Surrogate-model predictions

ML-HSE06 run on Si₂N₂O [Cmc2₁], Crᵢ–Vac_O finished: binding energy Eb (positive = bound) for Vac_O× + Crᵢ•• -> (Vac_O-Crᵢ)•• = 1.28 eV
ML-predicted HSE06 run on beta-SiC, Cuᵢ–B_Si finished: binding energy Eb (positive = bound) for B_Si′ + Cuᵢ• -> (B_Si-Cuᵢ)× = 1.52 eV
ML-predicted HSE06 run on α-Al₂O₃ [R3̄c], Fe_Al–Cl_O finished: binding energy Eb (positive = bound) for Fermi level at the valence band maximum = -0.56 eV
ML-estimated HSE06 run on InP, Naᵢ–Se_P finished: binding energy Eb (positive = bound) for Se_P• + Naᵢ• -> (Se_P-Naᵢ)•• = -0.39 eV
surrogate HSE06 run on diamond cubic Si [Fd-3m], interstitial C next to interstitial Co finished: binding energy Eb (positive = bound) for Fermi level in the middle of the gap = 1.04 eV
ML-predicted HSE06 run on C [Fd-3m], Si on C's site next to interstitial N finished: binding energy Eb (positive = bound) for neutral pair from neutral constituents = 0.29 eV
ML-predicted HSE06 run on monoclinic HfO₂, Vac_Hf–Be_Hf finished: binding energy Eb (positive = bound) for Be_Hf× + Vac_Hf× -> (Be_Hf-Vac_Hf)× = 1.62 eV
estimated HSE06 run on m-ZrO₂, Ga_Zr–Ba_Zr finished: binding energy Eb (positive = bound) for Fermi level in the middle of the gap = 0.41 eV
surrogate HSE06 run on 2H-WS2 [P63/mmc], O on S's site next to Sc on W's site finished: binding energy Eb (positive = bound) for neutral pair from neutral constituents = 0.65 eV
ML-HSE06 run on cubic Y₂O₃, Clᵢ–N_O finished: binding energy Eb (positive = bound) for N_O•• + Clᵢ• -> (N_O-Clᵢ)••• = 1.02 eV
ML-HSE06 run on alpha-SnO, W_Sn–P_Sn finished: binding energy Eb (positive = bound) for P_Sn• + W_Sn•• -> (P_Sn-W_Sn)••• = -0.11 eV
surrogate HSE06 run on CuAu-I ordered InGaAs₂ [P4̄m2], Vac_In–Sn_Ga, ordered alloy finished: binding energy Eb (positive = bound) for Sn_Ga• + Vac_In′′ + e⁻ -> (Sn_Ga-Vac_In)′′ = 0.79 eV
ML-predicted HSE06 run on AlN, Na_Al–Ag_Al finished: binding energy Eb (positive = bound) for Ag_Al× + Na_Al′ -> (Ag_Al-Na_Al)′ = 0.63 eV
estimated HSE06 run on monoclinic Ga₂O₃, Gaᵢ–Sn_Ga finished: binding energy Eb (positive = bound) for Sn_Ga• + Gaᵢ• + 2 e⁻ -> (Sn_Ga-Gaᵢ)× = -0.23 eV
ML-predicted HSE06 run on HfZrO₄ [Pc], Beᵢ–Mg_Hf, ordered alloy finished: binding energy Eb (positive = bound) for Mg_Hf′′ + Beᵢ•• -> (Mg_Hf-Beᵢ)× = 1.53 eV
ML-HSE06 run on cubic In₂O₃, Liᵢ–C_O finished: binding energy Eb (positive = bound) for neutral pair from neutral constituents = 0.14 eV
surrogate HSE06 run on alpha-quartz SiO2 [P3221], Al on Si's site next to Be on Si's site finished: binding energy Eb (positive = bound) for Al_Si× + Be_Si× -> (Al_Si-Be_Si)× = 1.42 eV
ML-HSE06 run on zinc-blende BN, Liᵢ–Cd_B finished: binding energy Eb (positive = bound) for Fermi level at the valence band maximum = 0.53 eV
ML-predicted HSE06 run on InGaZnO4 [P2/m], La on Ga's site next to interstitial Co, an ordered alloy finished: binding energy Eb (positive = bound) for La_Ga× + Coᵢ• -> (La_Ga-Coᵢ)• = 0.13 eV
surrogate HSE06 run on β-Si₃N₄, Oᵢ–Li_Si finished: binding energy Eb (positive = bound) for Li_Si′′ + Oᵢ× -> (Li_Si-Oᵢ)′′ = 1.32 eV
ML-HSE06 run on antiferrodistortive SrTiO₃, Fᵢ–In_Sr finished: binding energy Eb (positive = bound) for Fermi level at the conduction band minimum = 0.12 eV
estimated HSE06 run on wurtzite BeO [P63mc], Te on O's site next to Ti on Be's site finished: binding energy Eb (positive = bound) for Te_O× + Ti_Be′′ -> (Te_O-Ti_Be)′′ = 2.1 eV
estimated HSE06 run on alpha-quartz GeO₂, Nᵢ–Fᵢ finished: binding energy Eb (positive = bound) for Fᵢ′ + Nᵢ× -> (Fᵢ-Nᵢ)′ = 0.73 eV
surrogate HSE06 run on ZnO, Liᵢ–Mo_Zn finished: binding energy Eb (positive = bound) for Fermi level at the valence band maximum = -1.44 eV
ML-estimated HSE06 run on ZnSe, Sc_Zn–Be_Zn finished: binding energy Eb (positive = bound) for Fermi level at the conduction band minimum = 0.09 eV
surrogate HSE06 run on molybdenite (MoS₂) [P6₃/mmc], Niᵢ–N_S finished: binding energy Eb (positive = bound) for neutral pair from neutral constituents = 1.38 eV
ML-HSE06 run on GaAs, Beᵢ–Li_Ga finished: binding energy Eb (positive = bound) for neutral pair from neutral constituents = 3.76 eV
ML-estimated HSE06 run on rutile (TiO₂), Cuᵢ–Re_Ti finished: binding energy Eb (positive = bound) for neutral pair from neutral constituents = 0.45 eV